These calculated values have been blurred a little, so none is exact

Formula & Case & Theory & Association energy for $\mathrm{Ta_{Hf}}$ (q = 0) + $\mathrm{Y_{Hf}}$ (q = -1) ⇌ ($\mathrm{Ta_{Hf}}$–$\mathrm{Y_{Hf}}$) (q = -1) (energy cost of separating the pair) [eV] \\
\hline
ferroelectric orthorhombic hafnium oxide & pair made of tantalum substituting for hafnium and yttrium substituting for hafnium & approximate HSE06 hybrid DFT & 0.03 \\